# Approximate values from a learned model for possibly hypothetical materials (not calculations)

ML-r²SCAN gives Gd3Ta7Ru6Rh2W2 (space group C2/m) a plasma frequency of 2.77 eV.
ML-r2SCAN+rVV10 predicts that amorphous silicon calcium oxynitride (Si0.81Ca0.19O1.408N0.268) (remark: a learned potential made the glass) has a formation energy of -2.71 eV/atom.
ML-r2SCAN on a learned potential's paths gives vacancy-mediated Zr self-diffusion in zirconium ruthenium boride (ZrRuB) (space group P-62m) (path: the easiest) a migration barrier of 3.11 eV.
ML-r²SCAN gives amorphous Fe70Ga18Si12 (remark: a learned potential made the glass; the modulus is about 15% above a fully relaxed glass's) a Young's modulus of 136 GPa.
ML-r²SCAN gives the (100) surface of VCr2Fe (space group F-43m) a work function of 3.74 eV.
ML-r2SCAN+rVV10 gives C11H10Cl2N2O4 (space group P-1) an electron effective mass of 7.7 electron masses.
ML-r²SCAN predicts that copper chromium titanium sulfide (CuCrTiS4) (space group Cm) has an electronic permittivity by r2SCAN of 15.8.
ML-HSE06 gives SrInAuI8 (space group P-1) an estimated band gap of 1.34 eV.
ML-r²SCAN predicts that aluminum titanium tantalum oxide (AlTiTaO6) (space group Pc) has a bulk modulus of 230 GPa.
ML-r²SCAN gives SrBeGeO4 (space group I-4) a formation energy of -2.61 eV per atom.
ML-r2SCAN+rVV10 predicts that SrAs2O4 (space group P1) has a hole mass of 4.2 m_e.
ML-HSE06 predicts that MnTe2AsO8 (space group P4/mnc) has an estimated band gap of 1.65 eV.
ML-r2SCAN+rVV10 predicts that Ce(001) on ZrO2(101) (tetragonal zirconia structure) (remark: this method failed a lab check) has a work of separation of 1.80 J/m².
ML-r2SCAN+rVV10 predicts that amorphous Ge54Y39Te7 oxide (remark: a learned potential made the glass) has a Young's modulus of 84 GPa.
ML-r²SCAN predicts that intermetallic CaLaPd4Ga4 (space group Ama2) has a bulk modulus of 98 GPa.
ML-r2SCAN, without spin-orbit coupling, over all directions gives Be4HfN4 (space group P2/m) an electron effective mass of 0.59 electron masses.
ML-r2SCAN+U predicts that Zr7FeO16 (space group P1) has an electron effective mass of 17.8 electron masses.
ML-r2SCAN with HSE06 band edges predicts that the Ge(001)–YGa2 interface (remark: this method failed a lab check) has an electron barrier of 0.31 eV.
ML-r²SCAN gives Ca0.64B0.18Si0.18 amorphous alloy (remark: a learned potential made the glass) a density of 2.05 g/cm³.
ML-HSE06 predicts that a-Se0.79Ga0.11Ge0.1 (remark: a learned potential made the glass) has an estimated gap without tail states of 2.06 eV.
an ML model of the study of adsorption in HSE06 (starting from r2SCAN's structures) predicts that the (001) surface of Ti2Ir3Rh3 (space group Pmmm) has an adsorption energy of OH by HSE06 of -0.74 eV.
ML-r²SCAN gives a-Nb0.37Hf0.27La0.24Sr0.12O1.94 (remark: a learned potential made the glass) a static dielectric constant of 20.3.
ML-HSE06 gives scandium silver sulfide (ScAgS2) (space group P3m1) a formation energy of -1.41 eV per atom.
ML-r²SCAN predicts that SbP3O6 (space group P213) (temperature: 300) has a mean lattice thermal conductivity with one isotope of each element at 300 K by the Boltzmann equation in r2SCAN of 0.54 W/(m K).
ML-HSE06 with spin–orbit coupling predicts that the In0.0625Al0.3125Ga0.625Sb–Al0.4375In0.5625As heterointerface on a (001) GaAs substrate (remark: this method failed a lab check) has a hole barrier from the first layer into the second of 1.12 eV.
ML-r2SCAN+rVV10 gives Na4Ce3Ho3Bi2S14 (space group P-1) (remark: 4f levels left out) an estimated band gap of 0.75 eV.
ML-r2SCAN+rVV10 with HSE06 band edges gives a PtO2(110)/MgSe2(100) heterostructure a valence offset (film less substrate) of -0.38 eV.
ML-r2SCAN+U predicts that hafnium vanadium molybdenum oxide (Hf2V5MoO15) (space group P42/nmc) (300 K) has an isotopically pure lattice thermal conductivity of 4.0 W/(m K).
ML-r2SCAN+rVV10 gives Sr2AsH (space group P21/c) a hole mass of 0.99 m_e.
ML-HSE06 with spin–orbit coupling gives the Zn0.5Hg0.5S–AlAs heterointerface on a (110) GaAs substrate (remark: this method failed a lab check) an electron barrier from the first layer into the second of 1.01 eV.
ML-r2SCAN+rVV10 predicts that Cu3Au(111) on MgWO4(−111) (wolframite structure) (remark: this method failed a lab check) has a work of separation of 0.68 J/m².
ML-r²SCAN predicts that intermetallic Li3Ga6Ag2Pt7 (space group Fm-3m) has a bulk modulus of 138 GPa.